Estimates, from a fitted model

Columns: ML-estimated highest Raman-active frequency [cm-1]; ML-estimated volume per atom [Å³]
CsPrCdS₃, 306 29.4
GaNi₂SbO₆, 729 10.30
Ta₀.₂Zr₀.₈Si₂, 416 16.01
NaCoTe₂O₈, 824 11.93
ZrRhP, 370 15.17
K₂Ge₀.₀₈Si₀.₉₂F₆, 744 14.46
LiCSN, 2142 17.72
orthorhombic MgSb₀.₇₅Bi₀.₂₅ (Pbca, No. 61), 246 27.8
KCuSi₂, 587 26.7
Fe₄Ta₂O₈.₆S₀.₄, 818 11.59
NdSn₇Pt₂, 183 23.6
Mo₀.₇Cr₂.₃Ge₄, 298 14.36
HoSiBO₅, 1235 10.39
BaC₈, 1537 12.13
Te0.99Se0.01, 149 34.0
SrSe₂S₇, 463 25.3
Na₂NiMo₂RuO₁₀, 928 13.10
SAuBr7, 430 32.1
ZnBi₄Se₇, 191 27.4
TlAs0.68I0.32, 190 30.0
NaKPtC₂, 1798 21.3
Li₃GaH₆, 1713 9.34
BaMo2F14, 814 15.13
K₅Ca₉B₇O₂₁F₂, 1338 13.55
RhP₃O₃, 897 13.74
rhombohedral PdMgO₂ (R3̄m, No. 166), 638 10.81
InSiS3Cl, 602 24.6
La₄GdGa₃Se₁₂, 255 25.5
Ba₂NiSeO₆, 787 13.76
Li₃InAs₂, 350 19.08
K₂AgRhF₆, 570 15.65
BaBrN, 1222 27.3